Estimated by a model fitted to DFT

InGaZnO4 (P2/m), Li_Zn-Nb_Zn pair, an ordered alloy by estimated HSE06 → energy released by the reaction Li_Zn(-1) + Nb_Zn(+2) → Li_Zn–Nb_Zn(+1) 0.89 eV
bixbyite Sc2O3, As on the Sc sublattice with the Na interstitial as its nearest neighbour by ML-HSE06 → charge-conserving binding energy for As_Sc(-2) + Na_i(-1) → As_Sc–Na_i(-3) 1.83 eV
α-Al2O3, carbon replacing an aluminum atom next to a chromium atom at an interstitial site by ML-predicted HSE06 (remark: shallow levels aren't counted) → thermodynamic charge transition level (-3/-4) from the valence band 7.55 eV
rutile GeO2, Ti on the Ge sublattice directly beside one Br atom in place of a host O atom by ML-estimated HSE06 → binding energy (attraction positive) for Br_O(+1) + Ti_Ge(0) → Br_O–Ti_Ge(+1) 0.03 eV
4H-SiC, V_C vacancy beside a P atom occupying a C site by ML-predicted HSE06 → binding energy evaluated at the valence band's top -0.5 eV
wurtzite ZnO (P63mc), nearest-neighbor pair of a fluorine interstitial and the zinc vacancy by surrogate HSE06 (remark: shallow levels aren't counted) → energy of the -1/-2 transition above the valence band top 1.77 eV
cubic diamond (C), O interstitial and an extra F atom between lattice sites side by side by surrogate HSE06 (remark: shallow levels aren't counted) → 0/-1 thermodynamic level (from VBM) 0.43 eV
Hf0.5Zr0.5O2 in hafnia's polar orthorhombic form, with Hf and Zr in alternate (001) planes, C_Zr-Sr_Hf complex by estimated HSE06 → defect-pair binding energy for C_Zr(+1) + Sr_Hf(0) → C_Zr–Sr_Hf(+1) 1.78 eV